Rough figures, taken from calculations and perturbed at random.

Method: approximate r²SCAN; property: dopant energy in bulk Al0.25Ga0.75N relative to bulk GaN; structure: Sb in place of N at the interface of Al0.25Ga0.75N on GaN(0001) (2.85×10¹⁴ per cm²); value: 0.60 eV.
If approximate PBE0 is used for a complex of carbon on the oxygen site and fluorine on the oxygen site in alpha-Al2O3, the resulting donor level (+/0) above E_v is about 2.95 eV.
At the approximate r2SCAN with hybrid band edges level, the CBO (Er0.5Sc0.5O0.91N0.39 minus GaAs) for the GaAs/a-Er0.5Sc0.5O0.91N0.39 interface (remark: a learned potential made the glass; this method failed its lab check; 4f levels left out) is 1.38 eV.
For reference, the approximate r2SCAN+rVV10 with HSE06 band edges conduction band offset (LaOCl relative to MgCl2) for monolayer LaOCl stacked on monolayer MgCl2 is about -0.20 eV.
For a system consisting of Fe on Ga's site next to Zn on Ga's site in beta-Ga2O3 (C2/m), the approximate r²SCAN binding energy E_b (Fe_Ga⁰ + Zn_Ga⁰ → (Fe_Ga-Zn_Ga)⁰, positive if bound) is 0.50 eV.
[approximate r²SCAN] The segregation energy from bulk Si for substitutional C on Ge or Si sites at the Ge/Si(001) interface (impurity sheet density 0.84×10¹⁴ cm⁻²) is about -0.1 eV.
Approximate HSE06 metastable double donor level (2+/+) below E_c for a complex of oxygen on the nitrogen site and interstitial hydrogen in c-BN: about 2.97 eV.
Our approximate r²SCAN estimate of the ΔE_seg (GaAs bulk → interface) for sulfur sitting on arsenic or phosphorus sites where the In0.5Ga0.5P layer meets the underlying GaAs(001) (impurity sheet density 0.78×10¹⁴ cm⁻²) is -0.17 eV.
Next is Cu as an interstitial at the interface of Si0.75Ge0.25 on Si(110) (1.19×10¹⁴ per cm²) (remark: the alloy is an ordered stand-in), where approximate r²SCAN puts the segregation energy from bulk Si at about 0.0 eV.
If you need the hole injection barrier for the HfSi2/Si(100) interface, with Bi segregation (remark: this method failed its lab check), approximate r2SCAN with HSE06 band edges gives about 0.7 eV.
Estimated binding energy E_b (neutral defects, positive if bound) for a complex of nitrogen on the oxygen site and interstitial lithium in monoclinic HfO2 (P21/c, no. 14) (approximate HSE06): about 4.30 eV.
Q: What is the approximate r2SCAN+rVV10 work of separation W_sep for Hf2Si(101) deposited on Fe2B(101)? A: about 3.34 J m-2.
We consider O on Se's site next to a vacancy of Se in 2H-WSe2 (P63/mmc), for which the approximate r²SCAN acceptor level (0/-) above E_v is about 0.72 eV.
What does approximate PBE0 give for the acceptor level (0/-) above E_v of a nitrogen-on-boron antisite defect in hexagonal BN (remark: the host may rearrange around N_B(-1))? about 5.6 eV.
The binding energy E_b (n-type limit, E_F = E_c, positive if bound) obtained with approximate HSE06 for a complex of beryllium on a lattice site and beryllium on a lattice site in cubic diamond (C) is -3.77 eV.
For interstitial bromine at the interface of germanium grown on (001)-oriented Si0.25Ge0.75 (impurity sheet density 0.79×10¹⁴ cm⁻²) (remark: the alloy is an ordered stand-in), the ΔE_seg (Si0.25Ge0.75 bulk → interface) at the approximate r²SCAN level of theory is -0.04 eV.
The predicted hole injection barrier for ScCu on ZnO(000-1) (remark: this method failed its lab check), using approximate r2SCAN with HSE06 band edges, is about 2.47 eV.
Next is H as an interstitial at the interface of Al0.25Ga0.75N on GaN(0001) (2.85×10¹⁴ per cm²), where approximate r²SCAN puts the ΔE_seg (Al0.25Ga0.75N bulk → interface) at about 0.0 eV.
